formula & symmetry & system & method & remark & result \\
\hline
Na2BeO2 & Pnma & - & ML-r²SCAN, with HSE06's ε∞ & - & static ε_r 6.7 \\
amorphous SiO2–HfO2 dielectric stack incorporating a layer of Ba–Pm–O with cation fractions of 75% Ba and 25% Pm & - & - & ML-DFT (r2SCAN) & a learned potential made the glass; this method failed a lab check; the HfO2 is largely crystalline & ΔV_T -1.193 V \\
La2CoAgO & #123 & - & ML-DFT (r2SCAN) & - & bulk modulus B_0 85 GPa \\
Ge0.9375Sn0.0625/Si0.875Sn0.125 heterojunction (substrate: Si0.75Ge0.25(001)) & - & - & ML-HSE06 with spin–orbit coupling & this method failed a lab check & conduction band offset of Si0.875Sn0.125 with respect to Ge0.9375Sn0.0625 -0.37 eV \\
K3SbSe3 (100) & #198 & - & ML-DFT (r2SCAN) & - & surface energy 0.21 J/m2 \\
TiGa3 on a SiGe(110) substrate & - & - & ML-DFT (r2SCAN) & - & interfacial energy per unit area (γ_int) 1.03 J/m2 \\
Na3Nd2(BO3)3 (112) & #122 & - & ML-r²SCAN+rVV10 & 4f levels left out & ionization potential 4.58 eV \\
Ba3ZrTi2O9 & #164 & - & ML-DFT (r2SCAN) & - & electron effective mass 0.81 m_e \\
Mg on CdTe(001) & - & - & ML-DFT (r2SCAN) & - & interfacial energy per unit area (γ_int) -0.41 J/m2 \\
K2IrO4 (201) & #12 & - & ML-DFT (r2SCAN) & - & surface energy 0.26 J/m2 \\
Ag3In3Al2 & #12 & - & ML-DFT (r2SCAN) & - & plasma energy 6.53 eV \\
Ba3SrO3 & Pbca & (001) surface & ML-DFT (r2SCAN) & - & work function Φ 2.38 eV \\
LaY2GaO6 & Cmc21 & - & ML-DFT (r2SCAN) & - & electron effective mass 0.54 m_e \\
In3Se2 (0001) & #164 & - & ML-BEEF-vdW, on RPBE's structures & - & ΔE_COOH* (BEEF-vdW) 0.27 eV \\
La3Cd on amorphous Al2O3 with 7 O/nm² between them & - & - & ML-DFT (r2SCAN) & a learned potential made the glass; this method failed a lab check & WF_eff 3.26 eV \\
a-SiLaTiOxNy (Si:La:Ti = 84:11:5, O:N = 62:38) & - & - & ML-DFT (r2SCAN) & a learned potential made the glass & predicted band gap E_g including band-tail states 2.32 eV \\